# Machine-learning estimates for materials that may not exist

Task: estimate the ML-HSE06 result for NaAc₂HS₃ (space group Immm).
Answer: predicted band gap E_g 2.62 eV

Task: estimate the ML model of an optimally tuned hybrid with spin-orbit coupling result for Cs₃AlTi₂O₇ (space group C2/c).
Answer: predicted band gap E_g 7.16 eV

Task: estimate the ML-GW (G0W0@r²SCAN) result for Mg₃₁SnO₁₆S₁₆ (space group C2).
Answer: predicted band gap E_g 3.43 eV

Task: estimate the ML-HSE06 result for Cs₄PbCl₆ (space group R3̄c).
Answer: predicted band gap E_g 5.23 eV